Estimates, from a fitted model

# ML-estimated Debye temperature [K]
GdSb2: 211
TiCe2Ga13Ni3: 312
BaGaSn: 227
Cs3InS2: 118
Nb2SB0.52C0.48: 467
Ca4ZnTc2O12: 409
titanium dicarbide (TiC2): 858
GdSi3Pt (space group #107): 354